Formula & Functional & Remark & Young's modulus E [GPa] \\
\hline
Hf$_{31.5}$Al$_{8.9}$O$_{26.2}$N$_{33.4}$ glass & ML-r2SCAN+rVV10 & a learned potential made the glass & 169 \\
amorphous Co69Hf20Nb11 & ML-r²SCAN & a learned potential made the glass; the modulus is about 15% above a fully relaxed glass's & 139 \\
amorphous Ga73P14In13 oxide & ML-r2SCAN+rVV10 & a learned potential made the glass & 99 \\
TiAsSe glass (atomic ratio Ti:As:Se = 14:31:55) & ML-r2SCAN+rVV10 & a learned potential made the glass & 21 \\
PSe glass (atomic ratio P:Se = 16:84) & ML-r2SCAN+rVV10 & a learned potential made the glass & 13 \\
Al$_{28.7}$Si$_{11.1}$O$_{50}$N$_{10.2}$ glass & ML-r2SCAN+rVV10 & a learned potential made the glass & 152 \\
glassy PtNiNbGe (atomic ratio Pt:Ni:Nb:Ge = 55:30:7:8) & ML-r²SCAN & a learned potential made the glass; the modulus is about 15% above a fully relaxed glass's & 119 \\
glassy CuHfScB (atomic ratio Cu:Hf:Sc:B = 52:24:6:18) & ML-r²SCAN & a learned potential made the glass; the modulus is about 15% above a fully relaxed glass's & 110 \\
glassy ZnCuP (atomic ratio Zn:Cu:P = 92:5:3) & ML-r²SCAN & a learned potential made the glass; the modulus is about 15% above a fully relaxed glass's & 68 \\
Hf$_{19.2}$Al$_{13.7}$Lu$_{3.3}$O$_{63.8}$ glass & ML-r2SCAN+rVV10 & a learned potential made the glass & 149 \\
amorphous Se74Zn22Zr4 oxide & ML-r2SCAN+rVV10 & a learned potential made the glass & 42 \\
glassy FeCoNiB (atomic ratio Fe:Co:Ni:B = 57:20:6:17) & ML-r²SCAN & a learned potential made the glass; the modulus is about 15% above a fully relaxed glass's & 167 \\
Ta$_{11.4}$Si$_{10.5}$Hf$_{7.6}$Al$_{2.2}$O$_{68.2}$ glass & ML-r2SCAN+rVV10 & a learned potential made the glass & 86 \\
GeTeSe glass (atomic ratio Ge:Te:Se = 15:68:17) & ML-r2SCAN+rVV10 & a learned potential made the glass & 18 \\
amorphous As8S61Ti26Se5 & ML-r2SCAN+rVV10 & a learned potential made the glass & 35 \\
Y$_{21.8}$Zr$_{9.6}$Hf$_{5.5}$O$_{63}$ glass & ML-r2SCAN+rVV10 & a learned potential made the glass & 125 \\
amorphous Zr55Ti21Te20Nb4 oxide & ML-r2SCAN+rVV10 & a learned potential made the glass & 103 \\
Si$_{24.6}$Ta$_{4.7}$Al$_{4}$O$_{66.8}$ glass & ML-r2SCAN+rVV10 & a learned potential made the glass & 67 \\
SnAsSbSe glass (atomic ratio Sn:As:Sb:Se = 25:44:28:3) & ML-r2SCAN+rVV10 & a learned potential made the glass & 38 \\
amorphous Cu63Ti16B16Zn5 oxide & ML-r2SCAN+rVV10 & a learned potential made the glass & 76 \\
amorphous Al61Hf18Pb16Nb5 oxide & ML-r2SCAN+rVV10 & a learned potential made the glass & 108 \\
B$_{24.1}$P$_{8.6}$Si$_{3.2}$O$_{64.1}$ glass & ML-r2SCAN+rVV10 & a learned potential made the glass & 40 \\
amorphous Ca52Zr24Sc24 oxide & ML-r2SCAN+rVV10 & a learned potential made the glass & 98 \\
amorphous Al90B10 oxide & ML-r2SCAN+rVV10 & a learned potential made the glass & 155 \\
Si$_{27.1}$Zr$_{6.3}$B$_{1.8}$O$_{55}$N$_{9.7}$ glass & ML-r2SCAN+rVV10 & a learned potential made the glass & 84 \\
SiB$_{0.111}$ glass (ρ = 3.100 g/cm³) & ML-r2SCAN+rVV10 & a learned potential made the glass & 180 \\
amorphous Se45Na39Ge16 oxide & ML-r2SCAN+rVV10 & a learned potential made the glass & 35 \\
Al$_{13.9}$Zr$_{12}$B$_{11.7}$O$_{62.4}$ glass & ML-r2SCAN+rVV10 & a learned potential made the glass & 114 \\
P$_{18.2}$Si$_{6.7}$Ti$_{5.5}$O$_{69.7}$ glass & ML-r2SCAN+rVV10 & a learned potential made the glass & 61 \\
Ti$_{17.7}$Ta$_{13.4}$O$_{68.9}$ glass & ML-r2SCAN+rVV10 & a learned potential made the glass & 104 \\
Si$_{18.6}$Lu$_{6.7}$Ti$_{5.6}$Al$_{4.2}$O$_{64.9}$ glass & ML-r2SCAN+rVV10 & a learned potential made the glass & 83 \\
Hf$_{24.3}$La$_{5.6}$Y$_{5.3}$O$_{64.9}$ glass & ML-r2SCAN+rVV10 & a learned potential made the glass & 128 \\